Properties predicted by machine learning for materials that may not exist

| Crystal | Space group | Method | Vibrational free energy at 200 K [meV per atom] |
|---|---|---|---|
| NbSbO4 | C2/c | ML-r²SCAN | 51.6 |
| Hf3Si | P-1, no. 2 | ML-r²SCAN | 4.5 |